magnesium silver molybdenum fluoride (MgAgMoF₆) in P-31c, #163 | ML-r²SCAN+U and HSE06 | high-frequency dielectric constant: 2.3
Be4TiN4 in C2/c | ML-DFT (r2SCAN) | r2SCAN electronic dielectric constant: 6.6
rubidium copper sulfide (RbCuS) in Cmcm, #63 | ML-r²SCAN and r²SCAN+rVV10 | high-frequency dielectric constant: 3.9
CuCe₂SbS₅ in P1, #1 | ML-hybrid DFT (HSE06) | high-frequency dielectric constant: 8
La2YCr3CoO10 in P-1 | ML-r²SCAN+U and HSE06 | high-frequency dielectric constant: 5.0
lanthanum gallium oxide (LaGaO₃) in I4cm, #108 | ML-DFT (r2SCAN) | high-frequency dielectric constant: 4.5
La3AgSiS7 in P63 | ML-DFT (r2SCAN) | high-frequency dielectric constant: 6.5
Cu₂B₂Se₃O in C2, #5 | ML-hybrid DFT (HSE06) | high-frequency dielectric constant: 7.1